formula  symmetry  functional  resistivity times mean free path [×10⁻¹⁶ Ω m²]
Y3RuGa3  I4/mmm  ML-r2SCAN meta-GGA  26.3